Learned estimates of DFT results for real and hypothetical materials:

We ran ML-r²SCAN on triclinic MnB₁₂S₁₁O₅₄ (#1) and found that its ε∞ (r2SCAN) is 2.82.

We ran ML-HSE on orthorhombic MgNiO₂ (#58) and found that its clamped-ion dielectric permittivity ε(∞) is 3.87.

When monoclinic AlGa₂PO₇ (#12) is calculated with ML-r²SCAN, the clamped-ion dielectric permittivity ε(∞) is 3.24.

We ran ML-HSE on monoclinic LiSrAsO₄ (#12) and found that its clamped-ion dielectric permittivity ε(∞) is 2.71.

When orthorhombic AgBF₄ (#62) is calculated with ML-HSE, the clamped-ion dielectric permittivity ε(∞) is 2.16.

When trigonal WSeS (#157) is calculated with ML-r²SCAN, the ε∞ (r2SCAN) is 11.4.

We ran ML-r²SCAN on C11H9Cl2NO6 (P-1) and found that its clamped-ion dielectric permittivity ε(∞) is 2.96.

When monoclinic Cs₈HfTl₆In₆Te₂Au (#9) is calculated with ML-r²SCAN, the ε∞ (r2SCAN) is 9.8.